A fitted model's guesses for possibly hypothetical materials:

At the ML-r2SCAN with HSE06's shift level, a-P69As17Ge8Sb6 (remark: a learned potential made the glass; this method failed a lab check) shows a predicted Tauc gap of 1.18 eV. At the ML-r2SCAN+rVV10 with HSE06 band edges level, the RbLuSe2(0001) [R-3m]/SnO2(100) [P42/mnm] heterojunction shows a valence-band offset (film minus the substrate) of 3.32 eV.